These calculated values have been blurred a little, so none is exact

{"compound": "sapphire (Al2O3)", "system": "Ti at a site normally held by Al immediately neighbouring one La atom in place of a host Al atom", "method": "approximate HSE06", "binding energy (positive if they attract) (La_Al(+1) + Ti_Al(+1) → La_Al–Ti_Al(+2)) [eV]": -0.68}
{"compound": "monoclinic HfO2", "system": "single Zr atom replacing Hf as a nearest neighbour of Al substituting for Hf", "method": "approximate HSE06", "binding energy of the 0 complex [eV]": -0.34}
{"compound": "HfZrO4", "space_group": "Pc", "system": "complex of one Sr atom in place of a host Hf atom and N on the O sublattice at nearest-neighbour separation, an ordered alloy", "method": "approximate HSE06", "binding energy with pair and constituents neutral [eV]": 2.38}